# A fitted model's guesses for possibly hypothetical materials (not first-principles results)

ML-HSE06 + SOC gives the In$_{0.25}$Ga$_{0.75}$As/Si$_{0.6875}$Ge$_{0.1875}$Sn$_{0.125}$ interface, strained to GaAs (001) (remark: this method failed a lab check) a conduction band step from the first layer to the second layer of 0.04 eV. ML-HSE06 + SOC predicts that Al0.75Ga0.25As/In0.5Ga0.5P on GaAs(110) (remark: this method failed a lab check) has a conduction band step from the first layer to the second layer of -0.07 eV. ML-HSE06 + SOC predicts that the In$_{0.3125}$Ga$_{0.6875}$As$_{0.4375}$P$_{0.5625}$/Al$_{0.9375}$Ga$_{0.0625}$As$_{0.875}$P$_{0.125}$ interface, strained to In$_{0.1875}$Ga$_{0.8125}$P (001) (remark: this method failed a lab check) has a conduction band step from the first layer to the second layer of -0.22 eV. ML-HSE06 + SOC predicts that the In$_{0.5}$Al$_{0.5}$As$_{0.75}$Sb$_{0.25}$/In$_{0.5625}$Ga$_{0.4375}$As$_{0.875}$P$_{0.125}$ interface, strained to GaSb (001) (remark: this method failed a lab check) has a conduction band step from the first layer to the second layer of -0.55 eV. ML-HSE06 + SOC predicts that Si/In0.3125Ga0.6875As0.9375P0.0625 on In0.1875Ga0.8125P(001) (remark: this method failed a lab check) has a conduction band step from the first layer to the second layer of 0.34 eV. ML-HSE06 + SOC predicts that the GaAs$_{0.125}$P$_{0.875}$/In$_{0.5625}$Ga$_{0.4375}$P interface, strained to AlP$_{0.75}$Sb$_{0.25}$ (001) (remark: this method failed a lab check) has a conduction band step from the first layer to the second layer of 0.03 eV. ML-HSE06 + SOC predicts that the GaAs$_{0.75}$P$_{0.25}$/GaAs$_{0.25}$P$_{0.625}$Sb$_{0.125}$ interface, strained to GaAs (001) (remark: this method failed a lab check) has a conduction band step from the first layer to the second layer of 0.12 eV. ML-HSE06 + SOC gives the In$_{0.8125}$Al$_{0.1875}$As$_{0.0625}$P$_{0.9375}$/Al$_{0.8125}$Ga$_{0.1875}$As$_{0.125}$P$_{0.875}$ interface, strained to InP (001) (remark: this method failed a lab check) a conduction band step from the first layer to the second layer of -0.15 eV. ML-HSE06 + SOC gives Al0.8125Ga0.1875As0.4375Sb0.5625/GaAs0.375Sb0.625 on In0.625Al0.375As(001) (remark: this method failed a lab check) a conduction band step from the first layer to the second layer of -0.45 eV. ML-HSE06 + SOC predicts that the Cd$_{0.625}$Mg$_{0.375}$S/In$_{0.4375}$Ga$_{0.5625}$P interface, strained to GaAs (110) (remark: this method failed a lab check) has a conduction band step from the first layer to the second layer of 0.35 eV. ML-HSE06 + SOC gives Al0.5Ga0.5As0.625Sb0.375/In0.8125Al0.1875As on In0.5Al0.5As(001) (remark: this method failed a lab check) a conduction band step from the first layer to the second layer of -0.79 eV. ML-HSE06 + SOC predicts that the Cd$_{0.3125}$Mg$_{0.6875}$S/Ge interface, strained to Si$_{0.75}$Ge$_{0.25}$ (001) (remark: this method failed a lab check) has a conduction band step from the first layer to the second layer of 0.01 eV. ML-HSE06 + SOC predicts that the In$_{0.4375}$Ga$_{0.5625}$As/In$_{0.1875}$Al$_{0.75}$Ga$_{0.0625}$As$_{0.5}$Sb$_{0.5}$ interface, strained to InP (001) (remark: this method failed a lab check) has a conduction band step from the first layer to the second layer of 0.97 eV. ML-HSE06 + SOC gives the Hg$_{0.1875}$Zn$_{0.8125}$Se/InP interface, strained to In$_{0.5}$Al$_{0.5}$As (001) (remark: this method failed a lab check) a conduction band step from the first layer to the second layer of 0.06 eV. ML-HSE06 + SOC gives the In$_{0.5}$Al$_{0.0625}$Ga$_{0.4375}$As/InAs interface, strained to GaSb (001) (remark: this method failed a lab check) a conduction band step from the first layer to the second layer of -0.15 eV. ML-HSE06 + SOC gives the InAs$_{0.4375}$P$_{0.5625}$/InP interface, strained to In$_{0.625}$Al$_{0.375}$As (001) (remark: this method failed a lab check) a conduction band step from the first layer to the second layer of 0.20 eV. ML-HSE06 + SOC predicts that the Zn$_{0.3125}$Cd$_{0.6875}$Se/In$_{0.4375}$Ga$_{0.5625}$As interface, strained to InP (110) (remark: this method failed a lab check) has a conduction band step from the first layer to the second layer of -0.14 eV. ML-HSE06 + SOC predicts that the Si$_{0.625}$Ge$_{0.375}$/AlAs$_{0.4375}$P$_{0.5625}$ interface, strained to Si$_{0.75}$Ge$_{0.25}$ (001) (remark: this method failed a lab check) has a conduction band step from the first layer to the second layer of -0.09 eV. ML-HSE06 + SOC predicts that the Al$_{0.9375}$Ga$_{0.0625}$Sb/ZnSe$_{0.75}$Te$_{0.25}$ interface, strained to InP (001) (remark: this method failed a lab check) has a conduction band step from the first layer to the second layer of -0.32 eV. ML-HSE06 + SOC gives the In$_{0.1875}$Al$_{0.3125}$Ga$_{0.5}$As/Al$_{0.125}$Ga$_{0.875}$As$_{0.5625}$Sb$_{0.4375}$ interface, strained to GaAs (110) (remark: this method failed a lab check) a conduction band step from the first layer to the second layer of -0.02 eV. ML-HSE06 + SOC predicts that the AlN/In$_{0.125}$Al$_{0.125}$Ga$_{0.75}$N interface, strained to GaN (0001) (remark: this method failed a lab check) has a conduction band step from the first layer to the second layer of -1.57 eV. ML-HSE06 + SOC gives the MgSe/InAs$_{0.875}$Sb$_{0.125}$ interface, strained to CdS$_{0.375}$Se$_{0.625}$ (001) (remark: this method failed a lab check) a conduction band step from the first layer to the second layer of -1.27 eV. ML-HSE06 + SOC gives AlP0.375Sb0.625/Al0.6875Ga0.3125As0.5Sb0.5 on GaAs(110) (remark: this method failed a lab check) a conduction band step from the first layer to the second layer of 0.28 eV. ML-HSE06 + SOC predicts that the In$_{0.9375}$Ga$_{0.0625}$As/In$_{0.1875}$Al$_{0.8125}$As$_{0.9375}$Sb$_{0.0625}$ interface, strained to GaAs (110) (remark: this method failed a lab check) has a conduction band step from the first layer to the second layer of 0.66 eV.